Output of a DFT surrogate for real and hypothetical materials.

Formula & Symmetry & System & Functional & Remark & Result \\
\hline
BeRu₃₅O₂ & P3m1 & - & ML-DFT (r2SCAN) & - & bulk modulus 329 GPa \\
ZrSc₅YN₄Sb₂HF & R3m & - & ML-DFT (r2SCAN) & - & bulk modulus 127 GPa \\
MgBi₂Se₄ & R-3m & N-for-Se substitution & ML-r²SCAN+rVV10 with HSE06 band edges & further charges may be stable & transition level above valence band (0/-1) 0.00 eV \\
NpLaK₂Te₄ & Pmm2 & - & ML-r²SCAN+rVV10 & - & bulk modulus 29.5 GPa \\
SrSnO3 & Pm-3m & (210) surface, from the bulk band edges & ML-DFT (r2SCAN) & - & ionization potential 5.20 eV \\
Pt₂NiBa₂ & P-3m1 & - & ML-DFT (r2SCAN) & - & bulk modulus 35.8 GPa \\
CaGeTe2 & P-3m1 & interstitial Cl & an ML model of the study of a defect (r²SCAN, against HSE06's band edges) & further charges may be stable & defect's formation energy in mid-gap, under the growth that favours it 1.96 eV \\
RhHf2N3 & R-3m & (0001) surface & ML-DFT (r2SCAN) & - & surface energy 1.31 J/m² \\
F-43m GaP(110) on P4/mmm K2PdCl4(201) & - & - & ML-r²SCAN+rVV10 with HSE06 band edges & - & valence offset (film less substrate) 1.93 eV \\
Tl₂ZrLiNaO₄ (001) surface & C2/m & - & an ML model of the study of adsorption in HSE06 (starting from r²SCAN's structures) & - & adsorption energy of H2O by HSE06 -0.40 eV \\
Al₃Pd₄Ca & R-3m & - & ML-DFT (r2SCAN) & - & formation energy -0.84 eV per atom \\
CoNiSi2 & R3 & (21-31) surface & ML-DFT (r2SCAN) & - & work function 4.84 eV \\